Machine-learning estimates, not calculations

CaHCl(001) (P4/nmm) with a Ba2ZrS4(001) (I4/mmm) overlayer was studied in surrogate r2SCAN+rVV10, where its interfacial work of separation equals 0.24 J m-2.
Within surrogate r2SCAN+rVV10, CuInSe2(110) (I-42d) with a Pa(101) (I4/mmm) overlayer (remark: this method failed a lab check: work of separation) is found to have an interfacial work of separation of 2.39 J m-2.
Within surrogate r2SCAN+rVV10, SnSe2(0001) (P-3m1) with a Ta3N5(001) (Cmcm) overlayer is found to have an interfacial work of separation of 0.56 J m-2.
RuO2(100) (P4_2/mnm) with a NiSi(001) (Pnma) overlayer was studied in surrogate r2SCAN+rVV10, where its interfacial work of separation equals 2.96 J m-2.
Within surrogate r2SCAN+rVV10, Sb2Se3(100) (Pnma) with a Ta2B(001) (I4/mcm) overlayer (remark: this method failed a lab check: work of separation) is found to have an interfacial work of separation of 2.58 J m-2.
Within surrogate r2SCAN+rVV10, ZrSiO4(110) (I4_1/amd) with an In(110) (I4/mmm) overlayer (remark: this method failed a lab check: work of separation) is found to have an interfacial work of separation of 0.36 J m-2.
Fm-3m Au(111) on Fd-3m YNi2(100) was studied in surrogate r2SCAN+rVV10, where its interfacial work of separation equals 3.06 J m-2.
Within surrogate r2SCAN+rVV10, PtSi(100) (Pnma) with a PdGa(111) (P2_13) overlayer is found to have an interfacial work of separation of 3.24 J m-2.
Within surrogate r2SCAN+rVV10, the SrO(110)/CuPd(110) interface (remark: this method failed a lab check: a work of adhesion's change between two substrates) is found to have an interfacial work of separation of 1.51 J m-2.
Within surrogate r2SCAN+rVV10, ScBO3(10-14) (R-3c) with a ZnO2H2(001) (P2_12_12_1) overlayer is found to have an interfacial work of separation of 1.41 J m-2.
AlF3(11-20) (R-3c) with a SiO2(100) (P4_12_12) overlayer was studied in surrogate r2SCAN+rVV10, where its interfacial work of separation equals 2.04 J m-2.
Within surrogate r2SCAN+rVV10, Cs2TeBr6(100) (Fm-3m) with a ZrW2(100) (Fd-3m) overlayer (remark: this method failed a lab check: work of separation) is found to have an interfacial work of separation of 0.68 J m-2.
Within surrogate r2SCAN+rVV10, TmTl(111) (Pm-3m) with a HfRu(111) (Pm-3m) overlayer is found to have an interfacial work of separation of 3.37 J m-2.
Within surrogate r2SCAN+rVV10, SrTiO3(110) (Pm-3m) with an AlB2(0001) (P6/mmm) overlayer (remark: this method failed a lab check: work of separation) is found to have an interfacial work of separation of 1.64 J m-2.
TaC(100) (Fm-3m) with a ZrIr3(100) (Pm-3m) overlayer was studied in surrogate r2SCAN+rVV10, where its interfacial work of separation equals 3.97 J m-2.
Within surrogate r2SCAN+rVV10, Ir(111) on OsO2(101) (rutile structure) (remark: this method has passed no lab check, and failed one on pairs that react) is found to have an interfacial work of separation of 2.53 J m-2.